Approximate values from a learned model for known or invented materials (not first-principles results)

MoSSe monolayer (Se side down) in contact with NbS2 by ML-r2SCAN+rVV10 with HSE06 band edges (remark: this method failed a lab check) => electron barrier 1.84 eV
cubic NbC(100)/trigonal Pr2O2S(01-11) interface by ML-r2SCAN+rVV10 with HSE06 band edges (remark: this method failed a lab check; 4f levels left out) => electron barrier 1.26 eV